Every entry in this file is a machine-learned estimate of what the listed functional would return, not a calculated or measured result. Some random noise has been added.

For the separation energy per unit area (after relaxation, impurity kept on the side that minimizes the energy) for the gold(111)/dinickel silicide (210) (Co2Si structure) junction incorporating 3.2 F atoms per square nanometre (remark: this method has passed no lab check, and failed one on pairs that react), the ML-predicted r²SCAN+rVV10 value is 1.5 J m⁻².
Going by ML-predicted HSE, the total binding energy for the Zn3SeV cluster in diamond cubic Si (Fd-3m) (remark: all defects neutral) should be 8.4 eV.
The ML-predicted HSE prediction for the binding energy of the complex for neutral pair from neutral constituents (isolated defects minus complex) of a vacancy of Ti next to interstitial O in tetragonal SrTiO3 (I4/mcm) is 2.0 eV.
Evaluating the binding energy Eb (positive = bound) for neutral pair from neutral constituents for the Ag_i–Sc_i center in beta-Ga2O3 with ML-predicted HSE gives 0.06 eV.
The ML-predicted HSE prediction for the E_bind (isolated defects minus complex) for neutral defects of the H–O complex (H_Ge–O_Si) in zinc-blende SiGe (modeled as an ordered alloy) is 2.48 eV.
In this work, the segregation energy (dopant energy at the best interface site minus that inside the semiconductor) for a single Al interstitial placed at the rhodium silicide-on-silicon(001) interface (remark: an idealized interface) at the ML-predicted r²SCAN level is -3.3 eV.
In the case of the CuAu(101)/diniobium carbide (01-11) (anti-CdI2 structure) interface with Cl impurities at 5.6e14 cm⁻² (remark: not checked against measurements), the relaxed interfacial work of separation from ML-predicted r²SCAN is 0.1 J m⁻².
ML-predicted r²SCAN+rVV10 separation energy per unit area (after relaxation, impurity kept on the side that minimizes the energy) for the chromium(110)/magnesium oxide (110) (rock salt structure) interface with an amount of B equivalent to 0.17 ML (remark: this method failed a lab check: a work of adhesion's change between two substrates): 2.53 J m⁻².
For the relaxed separation energy per unit area of Ta-ended ditantalum boride (001) (CuAl2 structure) covered first with 2.0e14 atoms/cm² of Ti and then with scandium(0001) (remark: not checked against measurements), ML-predicted r²SCAN yields 3.4 J m⁻².
Property: separation energy per unit area (after relaxation, impurity kept on the side that minimizes the energy); system: the potassium(110)/lanthanum aluminate (11-20) (rhombohedral perovskite structure) junction incorporating 1.67 ML of Cl (remark: this method failed a lab check: a work of adhesion's change between two substrates); ML-predicted r²SCAN+rVV10 value: 0.4 J m⁻².
Note on the C4V cluster in diamond cubic Si (Fd-3m) with a single Li interstitial attached: sequential binding energy (energy with which the preformed neutral cluster holds one further neutral interstitial) with ML-predicted HSE is 2.7 eV.
